Values estimated by a neural network for materials that may not exist (not simulated directly).

formula & symmetry & system & theory & remark & result \\
\hline
Rh(111)/single-layer ZrNCl junction & - & - & ML-r2SCAN+rVV10 & - & unrelaxed work of adhesion 0.5 J/m² \\
Ga$_2$RhNi$_5$(111) & Pbam, No. 55 & - & ML-r2SCAN & - & surface energy 1.9 J/m² \\
Na$_2$TlBO$_3$ & Pmmn, No. 59 & N substitutional on O (N$_{\mathrm{O}}$) & ML-r2SCAN with HSE06 band edges & further charges may be stable & (0/-) thermodynamic transition level above the valence band edge 2.0 eV \\
IrCaGe$_2$ & Immm, No. 71 & - & ML-r2SCAN & - & room-temperature resistivity 37 μΩ cm \\
ZnRu$_2$V & Fm$\bar{3}$m, No. 225 & - & ML-r2SCAN & - & modulus of rigidity (G) 99 GPa \\
FeYS$_3$ & Pnma, No. 62 & - & ML-r2SCAN & - & electron band mass 2.1 mₑ \\
SnAg$_3$Sr$_2$ & Cm, No. 8 & - & ML-r2SCAN & - & predicted E$_g$ 0.0 eV \\
LaSe(100)/AlGa$_3$N$_4$(010) [wurtzite (11-20)] & - & - & ML-r2SCAN+rVV10 & this method failed a lab check & separation work 1.4 J/m² \\